Properties predicted by machine learning for real and hypothetical materials (not first-principles results).

1. C10H11MnO3 [P-1]: ML-DFT-r2SCAN electron effective mass 9.4 m0
2. C12H16S2O12 [P-1]: ML-r2SCAN+rVV10 predicted energy gap 3.66 eV
3. (111) Ca2Al surface [Pnma]: ML-DFT-r2SCAN E_vac − EF 2.83 eV
4. CaNi2Al5 [Immm]: ML-r2SCAN+D4 shear modulus 59 GPa
5. FrBiS2 [Amm2]: ML-HSE06+D3 predicted energy gap 2.03 eV
6. CaPd5Sn [P4/mmm]: ML-DFT-r2SCAN ρ(300 K) 8.0 μΩ-cm
7. Tm2Fe6Ge2S7O10 [Cc], evaluated at temperature T = 300 K: ML-DFT-r2SCAN lattice thermal conductivity κl in the absence of isotopic disorder 1.54 W/(m K)
8. Ir(TeO4)2 [C2/m]: ML-r2SCAN+rVV10 predicted energy gap 0.00 eV